Estimates, from a fitted model

Columns: ML-estimated high-frequency dielectric constant; ML-estimated atomic volume [Å³]; ML-estimated band gap [eV]; ML-estimated thermal conductivity [W/(m K)]
iron nickel oxide Fe₂.₁₅Ni₀.₇O₄ 5.8 10.1 1.96 9
CsLuCl4 2.7 32 7.08 0.9
aluminum iron telluride Al₂FeTe₄ 7.9 29 1.43 2.2
Br1 I4 K3 3.2 43 2.98 0.70
Pnma GaSe3Sm 7.4 25 1.73 1.0
Nb2SnBrCl11 4.3 28 2.48 0.57
Fe12 Mg2 O22 Sr2 4.8 11.6 1.98 4.8
K2InAs2 6.9 32 1.08 1.3